Crystal; Symmetry; Theory; High-frequency dielectric constant ε∞
CaCl6CrK; P-31c; ML-HSE06; 2.69